{"formula": "LuZnGaS3", "sg": "R3m, no. 160", "xc": "ML-HSEsol", "low-frequency dielectric constant": 16.5}
{"formula": "Li2MgSnS4", "sg": "I-42m, no. 121", "xc": "ML-r²SCAN+rVV10", "low-frequency dielectric constant": 6.9}
{"formula": "InAlNbSe5", "sg": "P-1, no. 2", "xc": "ML-r²SCAN", "low-frequency dielectric constant": 22.6}
{"formula": "KScSiO4", "sg": "Pnma, no. 62", "xc": "ML-r²SCANh", "low-frequency dielectric constant": 10.3}
{"formula": "KAgTa2Si4O14", "sg": "Cmm2, no. 35", "xc": "ML-HSE06", "low-frequency dielectric constant": 10.4}
{"formula": "RaIn2Po4", "sg": "P-1", "xc": "ML-r²SCAN+rVV10", "low-frequency dielectric constant": 16.1}
{"formula": "Mn5Si2O10", "sg": "P21/c", "xc": "ML-r²SCAN+U and HSE06", "low-frequency dielectric constant": 11.0}
{"formula": "Yb2Si5N8", "sg": "Pmn2_1, no. 31", "xc": "ML-r²SCAN", "low-frequency dielectric constant": 13.9}
{"formula": "BaSrBr2Cl2", "sg": "P4, no. 75", "xc": "ML-r²SCAN and r²SCAN+rVV10", "low-frequency dielectric constant": 8.5}
{"formula": "K3Sc4Cu3Ag6Te12", "sg": "P-6m2, no. 187", "xc": "ML-r²SCAN and r²SCAN+rVV10", "low-frequency dielectric constant": 17.9}
{"formula": "Rb5Li2UPS9", "sg": "I-42m, no. 121", "xc": "ML-r²SCAN and r²SCAN+rVV10", "low-frequency dielectric constant": 7.5}
{"formula": "CaRhF5", "sg": "C2/c, no. 15", "xc": "ML-r²SCAN", "low-frequency dielectric constant": 5.59}